Machine-learning estimates for materials that may not exist:

At the ML-HSE06 level, BaO2 (space group Pnma) shows an electronic permittivity of 3.19.